Estimates, from a fitted model

Columns: ML-estimated band gap [electronvolts]; ML-estimated average atomic volume [Å^3]; ML-estimated formation enthalpy [eV/atom]; ML-estimated bulk modulus [GPa]
K0.8Na0.2HgAs = 0.17 28.1 -0.37 30.5
BiMnSbO5 = 2.09 13.34 -1.67 106
Sr0.97Eu0.03Cu2GeSe4 = 1.87 23.8 -0.81 47.1
Bi1.37Dy0.63S3 = 1.05 24.2 -0.93 52
CsScW2O6 = 1.10 13.79 -2.53 130
Co0.96La0.04O = 2.55 10.00 -1.37 166
Sm0.19Nd0.81ScO3 = 5.46 12.99 -3.88 173
BaAl1.85Sm0.15GeSe6 = 2.46 26.9 -1.20 35.3
GdSBr = 3.63 27.6 -2.30 36.2
CaLaYO4 [I4/mmm] = 5.43 14.98 -3.66 111
ZnP0.85Ag0.15Se3 = 2.09 24.2 -0.42 33.7
RbHgSbSe2.7Te0.3 = 1.58 31.3 -0.57 19.2
RbSrAsS3 = 2.64 28.4 -1.32 22.7
Tb0.09Eu0.91VO4 = 3.24 13.87 -3.08 123
Ba2LaNa5Te6 = 2.33 34.3 -1.43 25.7
LaCl2.1Br0.9 = 6.35 28.2 -2.68 35.2